Estimates from a network trained on simulations for materials that may not exist (not first-principles results):

We ran ML-r2SCAN on the In–Si antisite pair in thortveitite-type In2Si2O7 (charge: 0) and found that its antisite pair formation energy (nearby sites) is 4.4 eV.
We ran ML-r2SCAN on the Ir–Pb antisite pair in IrPb (P6_3/mmc) (charge: 0) and found that its antisite pair formation energy (nearby sites) is 2.8 eV.